Machine-learning estimates for real and hypothetical materials (not calculations):

[ML-DFT-r2SCAN] ordered Zr0.5Ti0.5Si2 (Amm2): elastic constant (C13) = 69 GPa
[ML-DFT-r2SCAN] LaTi4C6 (Cmcm): elastic constant (C13) = 111 GPa
[ML-DFT-r2SCAN] V2AuN (Cmcm): elastic constant (C13) = 129 GPa
[ML-DFT-r2SCAN] Ba3SrMg3InNi12 (P4mm): elastic constant (C13) = 38 GPa
[ML-DFT-r2SCAN] Ca2Ni2MoRu2Rh (P4/mmm): elastic constant (C13) = 88 GPa
[ML-DFT-r2SCAN] Ni5B2Pd16 (P-1): elastic constant (C13) = 137 GPa
[ML-DFT-r2SCAN] RbGd2CuTe4 (Cmcm): elastic constant (C13) = 22 GPa
[ML-DFT-r2SCAN] Hf3Sc6Mn2CuAu12 (R-3m): elastic constant (C13) = 94 GPa